Predictions of a model fitted to DFT for possibly hypothetical materials

PtFe$_3$ (Pm$\bar{3}$n, #223), (211) slab by an ML model of the study of adsorption in HSE06+D4 (starting from r²SCAN's structures) => HSE06-D4 adsorption energy of CO -1.85 eV
Sr$_4$Sn$_2$As$_6$IrRh$_7$ (P$\bar{4}$m2, #115) by ML-DFT-r2SCAN => bulk elastic modulus 114 GPa